Machine-learning estimates, not calculations

## cubic ScPt3 (110) on bcc Mo (111)
surrogate r2SCAN+rVV10 results
work of interfacial separation: 5.23 J m-2

## Ce(111) on VSi-ended V3Si(001) (A15 structure)
surrogate r2SCAN+rVV10 results
remark: this method has passed no lab check, and failed one on pairs that react
work of separation (WoS): 3.2 J m-2

## hcp Er (10-10) on tetragonal TiAlN2 (001) [rock salt (100)]
surrogate r2SCAN+rVV10 results
work of interfacial separation: 2.66 J m-2

## cubic YH2 (111) on tetragonal TiAl3 (001)
surrogate r2SCAN+rVV10 results
work of interfacial separation: 1.99 J m-2

## fcc Pd (110) on Ruddlesden-Popper Ca3Ti2O7 (100)
surrogate r2SCAN+rVV10 results
remark: this method failed a lab check: work of separation
work of interfacial separation: 1.31 J m-2

## Pt3Sn (111) bonded to Si-terminated A15-structured Mo3Si (110)
surrogate r2SCAN+rVV10 results
remark: this method has passed no lab check, and failed one on pairs that react
work of separation (WoS): 3.34 J m-2

## Fm-3m Co(111) on Fm-3m Ca(111)
surrogate r2SCAN+rVV10 results
work of interfacial separation: 2.57 J m-2

## rhombohedral CdCl2 (0001) on tetragonal ZnF2 (110)
surrogate r2SCAN+rVV10 results
work of interfacial separation: 0.21 J m-2